## CsIn2SiTh3Te3 (Immm), (001) surface
ML-r2SCAN+rVV10 results
vacuum work function: 1.34 eV

## ruthenium (Ru) (P6_3/mmc, #194), Ga as a dilute alloying solute
ML-r2SCAN meta-GGA results
solution energy relative to the elemental solute: -0.06 eV

## Zn3Mg3SiGe2 (F-43m, #216)
ML-r2SCAN meta-GGA results
plasma frequency: 2.66 eV

## NiB/c-BN(001) Schottky junction
ML-r2SCAN with HSE06 band edges results
remark: this method failed a lab check
n-type SBH: 3.16 eV

## Ni2YNb5Si6 (Cm, #8)
ML-DFT (PBEsol) results
rigidity modulus: 108 GPa

## Bi8Pt3La3 (P-1, #2)
ML-r2SCAN meta-GGA results
plasma frequency: 2.55 eV

## MnK3Te2S2 (C2, #5)
ML-r2SCAN meta-GGA results
remark: without LO-TO splitting
highest optical phonon frequency at Γ: 375 1/cm

## Sr0.5Ca0.5Hf0.25Sn0.75O3/KTaO3, pseudomorphic on LaScO3(001)
an ML model of a dielectric-dependent hybrid+SOC results
remark: this method failed a lab check
ΔEc (KTaO3 relative to Sr0.5Ca0.5Hf0.25Sn0.75O3): -1.08 eV

## GaAs (P63mc), (10-10) surface, from the bulk band edges
ML-HSE06 hybrid DFT results
E_vac − E_VBM: 5.18 eV

## CaYP2 (P-62m, #189), C dopant on a P site (C_P), at the chemical potential limit most favorable to the defect
ML-r2SCAN+rVV10 with HSE06 band edges results
remark: further charges may be stable
E_form (EF at midgap): 3.04 eV

## W(110)/Li3PO4(110) interface
ML-r2SCAN+rVV10 results
remark: this method failed a lab check
work of separation (WoS): 0.64 J/m2

## Ge0.5Si0.5/Si0.6875Ge0.1875Sn0.125, pseudomorphic on Ge(001)
ML-HSE06+SOC results
remark: this method failed a lab check
ΔEv (Si0.5Ge0.5 relative to Si0.6875Ge0.1875Sn0.125): 0.04 eV